Estimates, from a fitted model

For each compound: ML-estimated T_m [kelvin]; ML-estimated Debye temperature [K]
BaTl₉Fe₃GeCl₂₁ is 667 150
YRhO₃ is 2025 470
Mn₂Ni is 1427 410
Cs₃GdCl₆ is 1044 150
CeP₃ is 1558 320
Ba₂Al₂Se₃S₂ is 1408 220
InSb₅ (#26) is 627 170
Hf₅Au is 2025 230
Rb₃GdBr₆ is 977 130
Cs₃Ru₂F₉ is 871 190
CrPtB is 1697 390
Cs₃Gd₂Br₉ is 1032 130
TbCo2RhO5 is 1782 390
CsAgSb2Se4 is 819 150
Rb₂CdPbS₄ is 1008 170
Nd₂₆Sb₉Ru₈ is 1347 180
Sc₅₇Fe₁₃ is 1396 350
Pt₀.₂Au₀.₈ is 1339 180
Cl₅Pd₁₉ (#87) is 1235 240
TbCl₂Br is 944 170
NbAsCo is 1756 390
Cr₄SiTe₃ is 1291 240
K₃SmBr₆ is 938 140
MnPt₂ is 1947 300